According to ML-HSE06 with spin–orbit coupling, the interface of Al0.6875Ga0.3125As0.75P0.25 with In0.625Al0.25Ga0.125As on In0.75Ga0.25P(001) (remark: this method failed a lab check) has an electron barrier from the first layer into the second of -0.4 eV.

At the ML-HSE06 with spin–orbit coupling level, Al0.875Ga0.125As/In0.1875Ga0.8125As on GaP0.625Sb0.375(001) (remark: this method failed a lab check) shows an electron barrier from the first layer into the second of -0.4 eV.